Surrogate-model predictions for real and hypothetical materials (not calculations):

Calculations on gadolinium hexaboride on aluminum nitride (000-1) with ML-r2SCAN with HSE06 band edges (remark: this method failed a lab check; 4f levels left out) yield an n-type barrier height of 2.56 eV.
With an ML model of a learned potential, we obtain for a-(Ta2O5)0.418(SiO2)0.482(TiO2)0.099 a density (d) of 4.97 g/cc.
With ML-r2SCAN+rVV10, we obtain for a-(SiO2)0.595(Ta2O5)0.19(MgO)0.214 (remark: a learned potential made the glass) a Young's modulus of elasticity of 78 GPa.
With ML-r2SCAN, we obtain for KTlRuO4 (space group P-1) an electron effective mass of 11.4 mₑ.
Calculations on V_Se[0] in ordered MgTe0.25Se0.75 (space group Pmn2_1) (under selenium-rich conditions) with ML-r2SCAN yield a defect formation enthalpy ΔH_f of 4.48 eV.
With ML-r2SCAN+rVV10, we obtain for a (100)-oriented BeCdGe2P4 surface (space group I-4) an ionization energy of 5.27 eV.
Calculations on Cs2CuF5 (space group P4/mmm) with ML-r2SCAN yield an electron effective mass of 4.1 mₑ.
With ML-r2SCAN with HSE06's shift, we obtain for amorphous Y28Sb8Te64 (remark: a learned potential made the glass; this method failed a lab check) a predicted Tauc bandgap E_g of 1.29 eV.